{"compound": "α-tungsten", "system": "dilute solid solution of phosphorus", "method": "ML-r2SCAN", "enthalpy of dissolution of the solute from its elemental form [eV]": 1.4}
{"compound": "MgAg₄V₂O₁₀", "space_group": "C2/m, monoclinic", "method": "ML-r²SCAN+U", "estimated energy gap [eV]": 0.2}
{"compound": "Li₃LaGa₃Cu", "space_group": "P-3m1, trigonal", "method": "ML-r²SCAN+rVV10", "Drude plasma energy ħΩ_p [eV]": 4.2}
{"compound": "Fe₃S₂", "space_group": "P4/mbm, tetragonal", "system": "S_Fe + Fe_S antisite pair, charge: 0", "method": "ML-r2SCAN", "formation energy of a close antisite pair [eV]": 3.7}
{"compound": "amorphous aluminum-boron (75 at.% Al and 25 at.% B)", "method": "ML-r2SCAN", "remark": "a learned potential made the glass", "ΔE_f [eV atom⁻¹]": 0.1}
{"compound": "IrPTe", "space_group": "Pbca, orthorhombic", "system": "vacant Te site", "method": "ML-HSE06", "remark": "further charges may be stable", "transition level ε(+/0) measured from the VBM [eV]": 0.8}
{"compound": "P-1 Nb2Se9(001) on P4/nmm PrOI(001)", "method": "ML-r²SCAN+rVV10 with HSE06 band edges", "remark": "4f levels left out", "E_v(Nb₂Se₉) - E_v(PrOI) [eV]": 1.1}
{"compound": "GaGe₃N₅", "space_group": "P6₃/m, hexagonal", "system": "(0001) surface", "method": "ML-r2SCAN", "E_vac − E_VBM [eV]": 5.8}
{"compound": "junction between BiScO₃ and PbTiO₃, coherently strained to (001)-oriented NdScO₃", "method": "an ML model of a dielectric-dependent hybrid+SOC", "remark": "this method failed a lab check", "E_c(PbTiO₃) - E_c(BiScO₃) [eV]": -0.9}
{"compound": "CaCu₂Al₉", "space_group": "I4₁/amd, tetragonal", "method": "ML-r2SCAN", "K_0 [GPa]": 86}
{"compound": "CaSc₂Mg₃", "space_group": "P4/mmm, tetragonal", "system": "(1 1 0) surface", "method": "ML-r2SCAN", "work function φ [eV]": 3.5}
{"compound": "TaBeGe₂N₅", "space_group": "R-3m, rhombohedral", "system": "Ti substitutional on Ta", "method": "an ML model of the study of a defect (r²SCAN, against HSE06's band edges)", "remark": "further charges may be stable", "energy of formation of the defect with the Fermi energy at the gap centre, in the growth limit that favours it [eV]": 0.9}